Machine-learning estimates, not calculations

According to ML-estimated HSE06, a magnesium atom occupying a hafnium site next to an O_i interstitial in m-HfO2 has a binding energy (positive if they attract) (Mg_Hf(-2) + O_i(0) → Mg_Hf–O_i(-2)) of 0.6 eV.

According to ML-estimated HSE06, In on Si's site next to interstitial C in 4H-SiC (space group P63mc) has a binding energy of the complex formed via In_Si(-1) + C_i(+2) → In_Si–C_i(+1) of 1.36 eV.

At the surrogate HSE06 level, Nb on Ga's site next to Ta on In's site in In0.5Ga0.5As, with In and Ga in alternate (001) planes (the real alloy is mostly random) shows a charge-neutral pair binding energy of 0.24 eV.

At the ML-HSE06 level, a complex of Ga substituting for Si and a Zn_Si substitution in α-quartz SiO2 shows a binding energy (positive if they attract) (Fermi level at mid-gap) of -1.41 eV.

According to ML-HSE06, B on Cd's site next to interstitial N in sphalerite-type CdTe has a binding energy of the complex formed via B_Cd(+1) + N_i(-1) → B_Cd–N_i(0) of 1 eV.

According to estimated HSE06, Ba occupying one Si site as a nearest neighbour of Te on the N sublattice in β-Si3N4 has a binding energy of the neutral pair of 5.41 eV.

At the ML-estimated HSE06 level, the 1NN complex of the Li_i defect with a single Ni interstitial in germanium shows a binding energy (positive if they attract) (Li_i(+1) + Ni_i(0) → Li_i–Ni_i(+1)) of 0.11 eV.

According to ML-estimated HSE06, O on N's site next to interstitial Be in wurtzite GaN (space group P63mc) has a binding energy (positive if they attract) (Fermi level at mid-gap) of -1.23 eV.

At the ML-predicted HSE06 level, the P_In substitutional defect and substitutional Y on the Ga site on neighbouring sites in crystalline InGaZnO4, with Ga and Zn ordered in rows shows a binding energy of the complex formed via P_In(0) + Y_Ga(0) → P_In–Y_Ga(0) of 0.43 eV.

According to ML-HSE06, the Sn_Al-V_O pair in alpha-Al2O3 (space group R-3c) has a binding energy (positive if they attract) (Fermi level at mid-gap) of 2.04 eV.

At the ML-predicted HSE06 level, a hydrogen interstitial beside silicon in place of one oxygen atom in wurtzite ZnO shows a complex binding energy with E_F at mid-gap of 0.43 eV.

According to ML-estimated HSE06, C occupying one O site and Ag at a site normally held by Sn on neighbouring sites in rutile SnO2 (space group P42/mnm) has a binding energy of the pair in charge state +1 of 4.94 eV.

At the ML-predicted HSE06 level, a Fe atom at an interstitial site beside N in place of one C atom in diamond shows a binding energy (positive if they attract) (Fermi level at mid-gap) of 1.48 eV.

According to ML-estimated HSE06, an Al atom occupying an In site paired with Si replacing an O atom in bixbyite In2O3 (space group Ia-3) has a binding energy with pair and constituents neutral of 0.64 eV.

At the ML-estimated HSE06 level, the first-neighbour pair formed by substitutional Pd on the Si site and a single Cl atom replacing Si in silicon shows a neutral binding energy of 2.06 eV.

According to ML-HSE06, an extra, interstitial Cu atom beside As in place of one B atom in zinc-blende BAs has a binding energy (positive if they attract) (As_B(0) + Cu_i(-1) → As_B–Cu_i(-1)) of 0.83 eV.

According to ML-HSE06, one Fe atom in place of a host Al atom and a single Ge atom replacing Al on neighbouring sites in wurtzite AlN (space group P63mc) has a binding energy (positive if they attract) (Fermi level at the conduction band's bottom) of -0.07 eV.

At the ML-HSE06 level, Ge on In's site next to La on In's site in zinc-blende InP shows a binding energy in the neutral charge state of 0.12 eV.

At the ML-HSE06 level, F on O's site next to In on Ge's site in rutile GeO2 (space group P42/mnm) shows an energy lowering upon pairing, F_O(+1) + In_Ge(-1) → F_O–In_Ge(0) of 0.7 eV.

At the surrogate HSE06 level, a Si_N substitution next to substitutional Sr on the Si sublattice in Si2N2O (space group Cmc21) shows a stabilization energy of the pair in Si_N(+1) + Sr_Si(0) → Si_N–Sr_Si(+1) of 4.29 eV.

According to estimated HSE06, a nearest-neighbor pair of interstitial O and an extra, interstitial Cu atom in SiGe, ordered as zinc blende (the real alloy is random) has a binding energy (positive if they attract) (between neutral defects) of 0.32 eV.

According to ML-HSE06, In substituting for Si next to Sb in place of one Si atom in zircon, ZrSiO4 has a E_B (neutral) of 4.7 eV.

According to estimated HSE06, a Mo atom occupying a Zn site next to a V_Se vacancy in zinc-blende ZnSe (space group F-43m) has an energy released by the reaction Mo_Zn(+1) + v_Se(+2) → Mo_Zn–v_Se(+3) of -0.51 eV.

According to surrogate HSE06, substitutional La on the Hf site directly beside one Nb atom in place of a host Si atom in hafnon, HfSiO4 has a charge-conserving binding energy for La_Hf(-1) + Nb_Si(-1) → La_Hf–Nb_Si(-2) of 0.02 eV.